ML-r²SCAN+rVV10 predicts that zinc phosphorus trisulfide (C2/m) (at T = 300 K) has a lattice thermal diffusivity of 1.01 mm²/s. ML-r²SCAN+U predicts that Bi₂CaO₆Si (Pna2₁) (at T = 300 K) has a lattice thermal diffusivity of 0.51 mm²/s. ML-r2SCAN meta-GGA predicts that HgK₄Mo₃O₁₂ (C2/c) (at T = 300 K) has a lattice thermal diffusivity of 0.337 mm²/s. ML-r2SCAN meta-GGA predicts that Sr2TiZrO6 (Pca21) (at 300 K) has a lattice thermal diffusivity of 0.95 mm²/s. ML-r2SCAN meta-GGA predicts that AuBrRhSe (C2/c) (at T = 300 K) has a lattice thermal diffusivity of 1.69 mm²/s. ML-r2SCAN meta-GGA predicts that BiLaO₆Ti (P3̄1c) (at T = 300 K) has a lattice thermal diffusivity of 1.58 mm²/s. ML-r2SCAN meta-GGA predicts that O₄PbRh₂ (Fd3̄m) (at T = 300 K) has a lattice thermal diffusivity of 4.7 mm²/s. ML-r2SCAN meta-GGA gives Bi₂H₂O₁₃Se₂Tb₂ (Pm) (at T = 300 K) a lattice thermal diffusivity of 0.59 mm²/s.